ML-r²SCAN+rVV10 predicts that amorphous Zr25.9Ca11.1O63 (remark: a learned potential made the glass) has an energy of formation ΔEf of -3.58 eV per atom.

ML-DFT (r2SCAN) predicts that MnSn8B4Pt6W4 (Immm) has a formation energy per atom of -0.22 eV per atom.